Estimated by a model fitted to DFT

| formula | functional | remark | work of separation [J m⁻²] |
|---|---|---|---|
| ScF3(110)/Cs2ZrCl6(110) stack | ML-predicted r2SCAN+rVV10 | - | 0.3 |
| Fm-3m VN(100) on Pm-3m TiIr3(100) | ML-predicted r2SCAN+rVV10 | - | 3.2 |
| Fe(110)/InGaZnO4(11-20) stack | ML-predicted r2SCAN+rVV10 | this method failed a lab check: work of separation | 2.1 |
| NaMgF3(001)/LaGaO3(100) stack | ML-predicted r2SCAN+rVV10 | - | 2.1 |
| Ni3N(0001)/MgGeP2(110) stack | ML-predicted r2SCAN+rVV10 | this method failed a lab check: work of separation | 2.9 |
| LaCuO3(11-20)/B6O(01-12) stack | ML-predicted r2SCAN+rVV10 | this method failed a lab check: work of separation | 3.9 |
| InNbO4(110)/Ag2O3(010) stack | ML-predicted r2SCAN+rVV10 | - | 1.9 |
| Hf2Si(001)/SnSe2(0001) stack | ML-predicted r2SCAN+rVV10 | this method failed a lab check: work of separation | 3.8 |
| Pnma NiGe(101) on Pnma TlF3(101) | ML-predicted r2SCAN+rVV10 | this method failed a lab check: work of separation | 2.7 |
| LiPd(10-11)/Fe4N(111) stack | ML-predicted r2SCAN+rVV10 | - | 3.1 |
| YAg(110)/Mo2N(101) stack | ML-predicted r2SCAN+rVV10 | - | 3.2 |
| ZrSe3(001)/GaSe(0001) (P63/mmc) stack | ML-predicted r2SCAN+rVV10 | - | 0.3 |